C and H on each other's sites in C16H20O3S (P-1) (charge: 0) was studied in ML-r2SCAN meta-GGA, where its formation energy of a close antisite pair equals 0.97 eV.

Within ML-r2SCAN meta-GGA, the CuNiO3(100) surface (Cmmm) is found to have an electron work function of 6.40 eV.

the V4CrNi(001) surface (P4/mmm) was studied in ML-r2SCAN meta-GGA, where its E_ads(N) from r2SCAN equals -3.27 eV.

In(Be) in BeIn2SnP4 (I-42m) was studied in ML-HSE06 hybrid DFT (remark: further charges may be stable), where its (+1/0) defect level above the top of the valence band equals 1.64 eV.

Within ML-r2SCAN+rVV10, NaYSe2 (R-3m) is found to have a bulk modulus B0 of 44.5 GPa.

S on Pb's site in Sn3BiAsPb3S8 (P3) (in the growth that favours it most) was studied in ML-r2SCAN+rVV10 with HSE06 band edges (remark: further charges may be stable), where its ΔHf (EF = E_VBM + Eg/2) equals 1.22 eV.

samarium(III) sulfide (Sm2S3) (R-3c) was studied in ML-HSE06 hybrid DFT (remark: 4f levels left out), where its predicted electronic band gap equals 3.43 eV.

A single Au ↔ Ca site swap in Ba8CaAu4 (C2/m) (charge: 0) was studied in ML-r2SCAN meta-GGA, where its formation energy of a close antisite pair equals 0.37 eV.

Within ML-DD-RSH-CAM, Ga(Ca) in calcium sulphate (CaSO4) (Cmcm) (remark: further charges may be stable) is found to have a (+1/0) defect level above the top of the valence band of 6.01 eV.

Within ML-HSE06 hybrid DFT, F(S) in CuScS2 (P3m1) (remark: further charges may be stable) is found to have a (+1/0) defect level above the top of the valence band of 1.87 eV.

the ThIrGa(11-21) surface (P-62m) was studied in ML-r2SCAN meta-GGA, where its E_surf equals 1.36 J/m^2.

Ca0.5Pb0.5TiO3/SrHf0.5Ti0.5O3, (001) orientation, at the in-plane lattice constant of LaGa0.25In0.75O3 was studied in an ML model of a dielectric-dependent hybrid + spin-orbit coupling (remark: this method failed a lab check), where its barrier height for electrons going from Ca0.5Pb0.5TiO3 to SrHf0.5Ti0.5O3 equals 0.92 eV.

V(O)^× in BaSr2TeO6 (R-3) (μ_O at the O-rich limit) was studied in ML-r2SCAN meta-GGA, where its energy of formation equals 3.64 eV.

the Th3PaC4(51-2) surface (Cm) was studied in an ML model of the study of adsorption in HSE06 (starting from r2SCAN's structures), where its hydrogen adsorption energy calculated with the HSE06 hybrid functional equals -0.92 eV.

Si0.90625Ge0.09375/Si0.625Ge0.375, (001) orientation, at the in-plane lattice constant of Si0.75Ge0.25 was studied in ML-HSE06 + spin-orbit coupling (remark: this method failed a lab check), where its barrier height for holes going from Si0.90625Ge0.09375 to Si0.625Ge0.375 equals -0.22 eV.

NaSbO3/KTaO3 on PbSnO3(001) was studied in an ML model of a dielectric-dependent hybrid + spin-orbit coupling (remark: this method failed a lab check), where its barrier height for electrons going from NaSbO3 to KTaO3 equals 1.36 eV.

the AlGaAs2 (001)/ScAg interface was studied in ML-r2SCAN meta-GGA, where its energy per unit interface area equals -0.72 J/m^2.

Within ML-r2SCAN+rVV10 with HSE06 band edges, a hexagonal palladium monotelluride (10-10)/orthorhombic rubidium tetrachlorozincate (001) Schottky contact (remark: this method failed a lab check) is found to have an n-type Schottky barrier height of 3.39 eV.

Within an ML model of a learned potential, a-Si0.6Mg0.34Ti0.06O1.66 is found to have a ρ of 2.49 g/cm^3.

Within ML-r2SCAN+rVV10, ordered ZnGeAs0.5Sb1.5 (P-1) is found to have a bulk modulus B0 of 57 GPa.

sodium antimonate/NaTa0.25Sb0.75O3, (001) orientation, at the in-plane lattice constant of NdGaO3 was studied in an ML model of a dielectric-dependent hybrid + spin-orbit coupling (remark: this method failed a lab check), where its barrier height for holes going from NaSbO3 to NaTa0.25Sb0.75O3 equals -0.11 eV.

Within ML-r2SCAN+rVV10 with HSE06 band edges, orthorhombic lanthanum indate (110) deposited on orthorhombic strontium zinc oxide (001) is found to have a barrier height for holes going from LaInO3 to SrZnO2 of -0.25 eV.

Within ML-r2SCAN meta-GGA, amorphous silicon zirconium oxynitride (Zr/(Si+Zr) = 0.05, N/(N+O) = 0.08) (remark: a learned potential made the glass) is found to have a low-frequency dielectric constant of 4.45.

Th3As4 (P4_332) was studied in ML-GW (G₀W₀@HSE06), where its predicted electronic band gap equals 0.58 eV.